Estimates, from a fitted model

# ML-estimated volume per atom [Å³/atom]; ML-estimated bulk modulus [GPa]
B7Sb2H9Ru2: 10.8, 42
NaNi0.1Ca0.9F3: 13.4, 58
Cs6BiTe3Cl21: 32, 13
Tl3Ga13Te21: 32, 27
Gd6Cd43Ir4: 22, 68
CsCdAs2IO6: 19.4, 36
ZrAgSb: 21, 100
As3Pb5BrO12: 16.1, 53
LuOBr0.96Cl0.04: 19.6, 48
CuB2H6C3Cl4O (#14): 14.2, 11
BaGe2Na2S6Si: 24, 28
Gd2NbGaO7: 12.3, 160
Dy3Mn2Cl3O7: 15.8, 74
HfTe2Br12 (#43): 35, 11
Mg2S: 19.9, 53
B2N3Ni2Y3: 12.3, 160
Ga5H4ClCuN: 14.8, 38
Ag0.4K0.6N3: 16.5, 19
Te6HSeS4N2: 24, 20
DySm3(BO3)4: 11.6, 150
PrNiB4: 10.7, 180
Ag2PdF6: 14.2, 36
InIO3: 15.9, 53
K9H4Se3: 27, 19